Properties predicted by machine learning for real and hypothetical materials (not first-principles results):

| Formula | Symmetry | System | Functional | Remark | Result |
|---|---|---|---|---|---|
| Fe₂CO₄ | No. 148 | - | ML-r²SCAN+U and HSE06 | - | optical permittivity ε_opt 3.5 |
| (100)-oriented CuSrPS₄ surface | No. 82 | - | ML-r²SCAN | - | surface energy per unit area 0.2 J/m2 |
| Pnma YF3(010) on R-3c AlF3(10-14), fit 2 | - | - | ML-r²SCAN+rVV10 with HSE06 band edges | - | barrier height for holes going from YF₃ to AlF₃ 0.8 eV |
| InBa₄LiSb₄ | No. 23 | - | ML-HSE06 with spin-orbit coupling | - | estimated band-gap energy 0.8 eV |
| ZrAlB₄ | No. 191 | - | ML-r²SCAN | - | bulk resistivity at room temperature 10 μΩ·cm |
| AuCu₃/CdS(0001) interface | - | - | ML-r²SCAN | - | interface energy 0.8 J/m2 |
| glassy La₀.₅₁Si₀.₄₃Ta₀.₀₆O₁.₂₀₄N₀.₃₈ | - | - | ML-HSE06 | a learned potential made the glass | estimated Eg including tail states 4.2 eV |
| La₂LiS₃ | No. 12 | - | ML-r²SCAN+rVV10 | - | E_form -2.2 eV/atom |
| YCe₂Na₃S₆ | No. 12 | N_{S}, in the growth regime where the defect forms most readily | ML-r²SCAN+rVV10 with HSE06 band edges | further charges may be stable | formation energy with the Fermi level at midgap 1.6 eV |
| CsCl-type HoMg(111) contact to rhombohedral Tl₂O(0001) | - | - | ML-r²SCAN+rVV10 with HSE06 band edges | this method failed a lab check; 4f levels left out | n-type Schottky barrier -0.2 eV |
| amorphous As68Y32 oxynitride with 40% N | - | - | ML-r²SCAN | a learned potential made the glass | formation energy per atom (ΔEf) -1.8 eV/atom |
| C₁₅H₁₉IN₂O₂S | No. 2 | - | ML-r²SCAN+rVV10 | - | E_form -0.1 eV/atom |
| cubic Nb₃Al₂C(100) grown on tetragonal Cu₂S(100) | - | - | ML-r²SCAN+rVV10 | this method failed a lab check | ideal work of separation (W_sep) 2.7 J/m2 |
| La₂TbH₃Ru₂Rh | No. 1 | - | ML-r²SCAN | - | bulk resistivity at room temperature 62 μΩ·cm |
| Ga₄CdP₄S | No. 160 | neutral V_{S}, μ_S at the S-rich limit | ML-r²SCAN | - | defect formation enthalpy ΔHf 2.6 eV |
| TaNb6Ge | R-3m | - | ML-r²SCAN, quasi-harmonic to first order | - | mean linear thermal expansion coefficient at 300 K from r2SCAN 7 10⁻⁶/K |